Machine-learning estimates, not calculations

tetragonal TiSb₂(112) on top of hexagonal WN(0001); ML-estimated r2SCAN+rVV10; W_sep: 3.7 J/m²
hexagonal Ru(0001) on top of wurtz-stannite AgCd₂GaS₄(100); ML-estimated r2SCAN+rVV10 (remark: this method failed a lab check: work of separation); W_sep: 2.1 J/m²
rock-salt TbAs(100) on top of orthorhombic BaPdS₂(010); ML-estimated r2SCAN+rVV10 (remark: this method failed a lab check: work of separation); W_sep: 0.7 J/m²
rhombohedral MgAl₂Se₄(0001) on top of cubic AlP(110); ML-estimated r2SCAN+rVV10; W_sep: 0.2 J/m²
hcp Os(0001) on top of cubic TiN(100); ML-estimated r2SCAN+rVV10; W_sep: 2.6 J/m²
P63/mmc ZrNi3(10-11) on Cmcm KCuO2(110); ML-estimated r2SCAN+rVV10 (remark: this method failed a lab check: work of separation); W_sep: 1.8 J/m²
fcc Pd(100) on top of hexagonal Nd₂O₃(011̄1); ML-estimated r2SCAN+rVV10 (remark: this method failed a lab check: work of separation); W_sep: 1.6 J/m²
cubic HfRu(110) on top of hexagonal Sm(0001); ML-estimated r2SCAN+rVV10; W_sep: 3.1 J/m²
Cu3Au-type PaIr₃(111) on top of cubic YPd₃(100); ML-estimated r2SCAN+rVV10; W_sep: 3.7 J/m²
P-6m2 LiPd(10-10) on Cmcm AgCuS(010); ML-estimated r2SCAN+rVV10 (remark: this method failed a lab check: work of separation); W_sep: 2.1 J/m²
P63/mmc Ru(10-10) on Pm-3m UO3(100); ML-estimated r2SCAN+rVV10 (remark: this method failed a lab check: work of separation); W_sep: 1.8 J/m²
orthorhombic TiGe₂(010) on top of fcc Pd(111); ML-estimated r2SCAN+rVV10; W_sep: 3.6 J/m²
cubic TiIr₃(100) on top of hexagonal YB₂(112̄0); ML-estimated r2SCAN+rVV10; W_sep: 4.8 J/m²
cubic AlSb(100) on top of cubic SrS(100); ML-estimated r2SCAN+rVV10; W_sep: 0.8 J/m²
cubic TmAu(111) on top of hexagonal SrAg₅(0001); ML-estimated r2SCAN+rVV10; W_sep: 2.1 J/m²
trigonal Ti₂O(011̄1) on top of orthorhombic Mo₂C(010); ML-estimated r2SCAN+rVV10; W_sep: 4.1 J/m²
Fd-3m LaRu2(111) on Fm-3m CoSi2(111); ML-estimated r2SCAN+rVV10; W_sep: 3.1 J/m²
fcc Pt(111) on top of α-AlAsO₄(0001); ML-estimated r2SCAN+rVV10 (remark: this method failed a lab check: work of separation); W_sep: 1 J/m²
cubic VN(100) on top of tetragonal Zr₃Te(110); ML-estimated r2SCAN+rVV10; W_sep: 3.2 J/m²
hexagonal Pt₂Ge(101̄1) on top of cubic V₃Ge(100); ML-estimated r2SCAN+rVV10; W_sep: 4.2 J/m²
rhombohedral Ni₃S₂(101̄1) on top of tetragonal SrHCl(001); ML-estimated r2SCAN+rVV10 (remark: this method failed a lab check: work of separation); W_sep: 0.7 J/m²
tetragonal BaTiO₃(210) on top of orthorhombic CaCl₂(110); ML-estimated r2SCAN+rVV10; W_sep: 1 J/m²
cubic ScPt(110) on top of hexagonal TaS₂(0001); ML-estimated r2SCAN+rVV10; W_sep: 2 J/m²
Im-3m V(110) on Pm-3m NdCd(111); ML-estimated r2SCAN+rVV10; W_sep: 2.9 J/m²
β-W(111) on top of cubic HfO₂(111); ML-estimated r2SCAN+rVV10 (remark: this method failed a lab check: work of separation); W_sep: 2.5 J/m²
Ca(001) on B-ended Ta2B(001) (CuAl2 structure); ML-estimated r2SCAN+rVV10 (remark: this method has passed no lab check, and failed one on pairs that react); W_sep: 2.3 J/m²
tetragonal FePt(100) on top of orthorhombic SrNbO₃(010); ML-estimated r2SCAN+rVV10; W_sep: 3.5 J/m²
hexagonal YGa₂(101̄1) on top of orthorhombic PtSi(101); ML-estimated r2SCAN+rVV10; W_sep: 2.5 J/m²
P63/mcm Nb5N6(0001) on Fm-3m Be2C(111); ML-estimated r2SCAN+rVV10 (remark: this method failed a lab check: work of separation); W_sep: 2.5 J/m²
NaCl-type LaBi(100) on top of face-centered cubic Ag(100); ML-estimated r2SCAN+rVV10; W_sep: 1.3 J/m²
Li(110) on YF3(001) (β-YF3 structure); ML-estimated r2SCAN+rVV10 (remark: this method failed a lab check: a work of adhesion's change between two substrates); W_sep: 1.2 J/m²
P-6m2 WC(10-10) on P-3m1 PdTe2(0001); ML-estimated r2SCAN+rVV10; W_sep: 1.4 J/m²